Approximate values: calculated results with some random noise added.

Note on a magnesium dopant on a scandium site paired with the oxygen vacancy in C-type scandium(III) oxide: lowest obtained energy ΔE_min at 4.17 Å defect spacing and charge +1, measured from the closest-pair configuration with approximate r²SCAN is 0.86 eV.
Using approximate HSE, we find that the metastable (−2/−3) level's depth below the conduction band minimum for a magnesium dopant on a silicon site paired with a phosphorus dopant on a silicon site in β-silicon nitride is about 1.50 eV.
The electron barrier from Mg4Ta2O9 into MoSe2 that approximate r²SCAN+rVV10 with HSE06 band edges assigns to the MoSe2(0001)/Mg4Ta2O9(0001) interface is -3.4 eV.
In approximate HSE, the energy of segregation to the interface from within Si0.25Ge0.75 associated with Te_Ge or Te_Si at the Ge/Si0.25Ge0.75(001) heterointerface (1.59×10¹⁴ per cm²) (remark: the alloy is an ordered stand-in) is about -0.1 eV.
The approximate r²SCAN with HSE06 band edges data give the hole injection barrier for InAs(110) contacted by Zr (remark: this method failed a lab check: a barrier's change between two contacts on one III–V crystal; this method failed a lab check: a barrier's change between two nitrides or other such compounds on Si or Ge) as 0.58 eV.
The pairing energy for neutral pair from neutral constituents (positive if bound) for Y on Hf's site next to Y on Hf's site in HfZrO4 (Pc, an ordered alloy), according to approximate HSE, is 0.01 eV.
For a carbon dopant on an aluminum site paired with a lanthanum dopant on an aluminum site in corundum (aluminium oxide) (remark: C_Al–La_Al(+3) may not be converged; the host may rearrange around C_Al–La_Al(+3)), we find the approximate HSE (+3/+2) level relative to the valence band maximum to be about 0.2 eV.
For AlAs0.6875Sb0.3125/AlAs on AlAs0.6875Sb0.3125(001), the approximate HSE06 + spin-orbit coupling electron barrier from AlAs0.6875Sb0.3125 into AlAs is 0.0 eV.
When the Σ11(332) boundary of rhodium with C solute in interstice 1 is treated with approximate r²SCAN, the energy of segregation per defect is about -0.2 eV.
Note on vacancy-assisted diffusion of substitutional niobium on platinum sites in fcc platinum (remark: The lowest form has the vacancy as far from the guest as the definition allows, so they may repel, and be kept together only by the definition): E_a for diffusion with approximate r²SCAN is 2.3 eV.
The short answer is that the approximate r²SCAN vacancy formation energy for vacancy-assisted diffusion of substitutional tungsten on aluminum sites in fcc aluminum is about 0.1 eV.
Density functional theory with approximate HSE puts the highest solute-jump saddle-point energy E_sp for vacancy-assisted diffusion of substitutional zirconium on gallium sites in β-gallia (-2 charge state) (remark: r2SCAN's barrier changed by -0.36 eV from the smaller supercell to the larger, so it may not be converged in the cell's size) at 2.56 eV.
Note that the approximate LDA (Quantum ESPRESSO, on a learned potential's structure, mesh ang: 32) energy of segregation per defect for a Σ11(113) grain boundary in Cu with C in hole 1, in a 2-fold cell is about -1.06 eV.
The highest solute-jump saddle-point energy E_sp that approximate HSE assigns to vacancy-assisted diffusion of substitutional selenium on silicon sites in 4H-silicon carbide (-2 charge state) is about 5.03 eV.
Approximate HSE predicts the energy change on moving the impurity from the main interface site to a substitutional site in the germanium interior for S substituting for Ge at the interface between GaAs and the Ge(001) substrate (1.55×10¹⁴ per cm²) to be 0.73 eV.
Here the pairing energy for neutral pair from neutral constituents (positive if bound) for a substitutional indium impurity paired with interstitial cobalt in diamond cubic silicon is given by approximate HSE as 1.56 eV.
